Take the ML-estimated compression modulus of LaPd2 to be 114 GPa. EuBaO3 exhibits an ML-estimated bulk modulus of 119 GPa. In the case of Al0.42In0.58As, the room-temperature ML-estimated fundamental band gap is 1.6 eV. LaAsSe4's ML-estimated bulk modulus is 33.5 GPa.